The following values are all machine-learning estimates of the named functional's results, rather than calculations or measurements. Some random noise has been added.

The ML-predicted r2SCAN functional places the interfacial segregation energy (energy at the preferred interface site, taking the semiconductor interior as zero) for an interface between Pd2Si and SiGe(110) containing interstitial vanadium (remark: an idealized interface) at -1.0 eV.
The short answer is that the ML-predicted r2SCAN segregation energy (negative when the best interface site is more stable than a site inside the semiconductor) for the Te_Si substitutional defect at the boundary between Si(001) and a film of amorphous HfTiO4 (remark: an idealized interface; a learned potential made the glass) is about -1.5 eV.
Our ML-predicted r2SCAN estimate of the segregation energy per dopant atom for a substitutional P atom at the interface of Gd on SiGe(001) (remark: an idealized interface) is -3.5 eV.
We report the ML-predicted r2SCAN best-site segregation energy for interstitial B at the boundary between Si(001) and a film of amorphous Ta0.7La0.3O2.2 (remark: an idealized interface; a learned potential made the glass) as -2.7 eV.
For a system consisting of Be occupying one Si site sitting between the RhGe (MnP type) film and the Si(001) surface (remark: an idealized interface), the ML-predicted r2SCAN dopant segregation energy is about -1.3 eV.
With exchange and correlation described by ML-predicted r2SCAN, the segregation energy (energy change on moving the dopant from inside the semiconductor to its most stable interface site) for substitutional Te at an interface site in the Rh (fcc)/SiGe(001) stack (remark: an idealized interface) is -2.23 eV.
For V on Si(110) with Ge on a host lattice site at the interface (remark: an idealized interface), the segregation energy (best interface site versus semiconductor bulk, negative values favour pile-up) at the ML-predicted r2SCAN level of theory is 0.2 eV.
For interstitial Cu at the interface of ZrRh3 on Si(001) (remark: an idealized interface), the dopant segregation energy (best interface site relative to the semiconductor interior, negative if the interface is preferred) expected from ML-predicted r2SCAN is -1.44 eV.
The entry for the C_i defect in the interfacial region of Nb (bcc)/Ge(001) (remark: an idealized interface) records the ML-predicted r2SCAN segregation energy as -3.4 eV.
The predicted segregation energy (dopant energy at the best interface site minus that inside the semiconductor) for the Yb3Si5/Ge(001) interface with one B atom in an interstitial position (remark: an idealized interface), using ML-predicted r2SCAN, is -1.10 eV.
For the dopant segregation energy (best interface site relative to the semiconductor interior, negative if the interface is preferred) for In at a site normally held by Si in the interfacial region of amorphous Hf0.9Si0.1O1.45N0.36/SiGe(001) (remark: an idealized interface; a learned potential made the glass), the ML-predicted r2SCAN value is -0.2 eV.
The ML-predicted r2SCAN prediction for the interface segregation energy (referenced to the dopant inside the semiconductor, negative if the best interface site attracts it) of F at an interstitial site sitting between the LaSe (relaxed from COD 1539378) film and the SiGe(001) surface (remark: an idealized interface) is about -2.5 eV.
